Calculated results with some random noise added

approximate r2SCAN meta-GGA predicts that interstitial S (Sᵢ) diffusion in polar orthorhombic HfO₂ (+2 charge state) has a [0 0 1] migration barrier of 1.01 eV.